Estimates, from a fitted model

For each compound: ML-estimated Debye temperature [K]; ML-estimated bulk modulus [GPa]; ML-estimated volume per atom [Å³]
Sr2CuTe0.73W0.27O6 is 398 130 12.48
Bi3Rb3S9Yb2 is 193 37 27.5
LiGaSe1.8Te0.2 is 250 41 23.6
Ti0.25Ta0.75 is 225 160 17.92
Fe2.15Ir4.6Co0.4Ge2 is 275 250 13.73
MgO4Sn2 is 361 90 14.08
Ag4F6H6I5NO2 is 134 20 17.76
P0.74Fe0.26 is 654 140 13.90
Cu2LaPb2 is 194 69 22.6
EuY13 is 216 38 33.9
BaCr2P2 is 350 66 19.61
CGeNd is 312 90 18.55
AlCo0.65Fe1.35Si is 673 200 11.27
InNb5Sn2 [I4/mcm] is 307 150 18.98
ZrAl13 [Fm-3c] is 453 80 17.36
As12Ru16Tb5Zr3 is 334 160 16.46